Estimates, from a fitted model

# ML-estimated Debye temperature [kelvin]; ML-estimated Young's modulus E [gigapascals]; ML-estimated rigidity modulus [GPa]
Nd₂CrPbO₆, 333 128 50
YbZr₄Ag, 231 81 30
PrRh₂P₂, 358 201 77
Mg2InFe (Fm-3m), 287 76 29
ZrTi₂N, 451 218 80
hexagonal CeB₂Pt₃ (P6/mmm), 298 184 70
B₂AlF₉, 422 54 27
Ba₂Fe₂CoAs₂O₂, 288 110 44
NdNiGe₂, 338 133 51
tetragonal Ge₀.₂₅Sn₀.₇₅ (I4₁/amd), 216 61 23
Ca2TeO, 265 68 26
SrAuGe₃, 258 79 30
TbAlPt (P-62m), 231 100 37
Tm₀.₀₁Hf₀.₉₉TiNb, 187 76 28
ScPdSb₂, 240 89 32
Ca₄Si₇Ir₈, 333 222 90
EuGeP, 273 89 37
Gd3Pt1.89Sn6.6Pb0.4, 214 91 35
SnNi₂C, 345 157 59
La6W6O, 184 91 34
orthorhombic MnSnN₂ (Pna2₁), 438 161 64
Gd₄Eu₂Se₄Sn₂O₉, 290 117 45
Si8Au5, 284 118 43
Ca2Ti2Sb2OF2, 284 97 38
Pr₁₁Ni₄Te₉, 204 68 26
SrGa₀.₇₅Al₀.₂₅Ge, 273 83 35
Mo₃.₈Re₁.₂Si₃, 419 320 120
TaLaZr, 176 70 26
TlNi2O2, 225 72 28
tetragonal Sr₂Mn₂CuP₂O₂ (I4/mmm), 311 126 51
CdSn₀.₇Ge₀.₃As₂, 231 67 26
Ca₂Mg₄Ge₃, 432 98 44